Estimates, from a fitted model

# ML-estimated volume per atom [Å³]; ML-estimated thermal conductivity k [W/(m K)]
Eu8I12OsSi4Zn7, 30.5 0.98
MoH2Br2O3, 17.02 1.74
CaMg, 32.0 77
Mn-Mo compound Mn7Mo6, 13.60 12.7
Ba3Ni2S6, 23.7 1.05
Nd3Ge2S8I, 24.3 0.88
BiGeAg3, 20.2 10.6
MgBC5H9O5, 9.32 2.22
TmBPt3 (P4mm), 15.13 27.4
GaOF, 10.78 12.8
TiPb2Se0.4Te1.6IO7F, 17.24 0.72
Fe4V3H4NO12, 11.15 2.44
Cu1.92Ba2.08As2O9, 15.23 2.48
lanthanum europium germanide (La2Eu5Ge), 39.1 0.93
CsGdMo2S8, 27.1 1.33
LiZnAs3O9, 11.96 3.04
Zn5Cl2O4, 15.44 5.0
Ni4Na3As3H12O19, 9.76 1.97
RbBSe2O8, 14.83 2.47
K7NbAs3.8N0.2, 33.1 0.82
lanthanum samarium iron germanide (La0.99Sm0.01Fe4Ge12), 16.31 3.65
Ni-Mo compound NiMo, 13.07 36.2
Ti3H2O10, 11.16 3.53
Nb-Ni compound NbNi2, 13.07 49.5
AlAs2Te2IF4, 23.8 1.29
thallium zinc molybdenum fluoride (TlZnMoF7), 14.89 1.25
aluminum tin fluoride (Al2Sn3F12), 14.89 1.55
calcium bismuth oxide (Ca3Bi2O6), 16.00 2.02
potassium vanadium tungsten oxide (KV3W2O12), 12.90 2.17
Ti18Cu3H9S3Br9O16, 14.25 2.11
cesium cobalt gallium fluoride (CsCoGaF6), 15.41 1.64
potassium vanadium bromide (K4V3Br12), 30.1 0.79